Values estimated by a neural network for real and hypothetical materials

compound & space group & theory & electrical resistivity times electron MFP [×10⁻¹⁶ Ω m²] \\
\hline
InPd2Sn4 & R-3m & ML-r²SCAN & 15.1 \\
FeBaSi & P-62m & ML-r²SCAN & 55.4 \\